# Learned estimates of DFT results

| compound | space group | system | theory | remark | acceptor ionization energy (-/0) [eV] |
|---|---|---|---|---|---|
| Er3CuSnS7 | P6_3, No. 173 | Zr_{Er} | ML-HSE06 hybrid DFT | further charges may be stable; 4f levels left out | 2.2 |
| orthorhombic CdP2 | - | As_{P} | ML-DD-RSH-CAM | further charges may be stable | 2.0 |
| La4Al2O9 | P21/c | Ga on Al's site | ML-r2SCAN with HSE06 band edges | further charges may be stable | 5.2 |
| BiSiTe3 | R-3, No. 148 | N_{Te} | ML-r2SCAN+rVV10 with HSE06 band edges | further charges may be stable | 0.0 |
| CuZn2AlTe4 | I-42m, No. 121 | Mg_{Al} | ML-r2SCAN+rVV10 with HSE06 band edges | further charges may be stable | 0.0 |
| B3 ZnO | - | Li_{Zn} | ML-HSE06 hybrid DFT | further charges may be stable | 0.1 |
| SnCl4 | Fdd2, No. 43 | Cl_{i} | ML-HSE06 hybrid DFT | further charges may be stable | 2.2 |
| LaMg2NbN4 | Pmn2_1, No. 31 | Eu_{La} | ML-HSE06 hybrid DFT | further charges may be stable | 2.2 |
| InAlS2 | I-4m2 | Li on Al's site | ML-DD-RSH-CAM | further charges may be stable | 0.1 |
| CsHoCdTe3 | Cmcm, No. 63 | v_{Cs} | ML-DD-RSH-CAM | further charges may be stable; 4f levels left out | 0.1 |
| GeSe2 | I-42d | Cr on Ge's site | ML-r2SCAN+rVV10 with HSE06 band edges | further charges may be stable | 1.2 |
| CaSiTeO6 | P-6c2, No. 188 | Mg_{Ca} | ML-r2SCAN with HSE06 band edges | further charges may be stable | 5.3 |